Machine-learning estimates, not calculations

cubic ZrC(100)/tetragonal K$_{2}$HgO$_{2}$(001) interface by surrogate r2SCAN+rVV10 (remark: this method failed a lab check: work of separation) → work of separation per unit area 0.42 J/m^2
body-centered tetragonal In(001)/hexagonal V$_{2}$AlC(0001) interface by surrogate r2SCAN+rVV10 → work of separation per unit area 3.03 J/m^2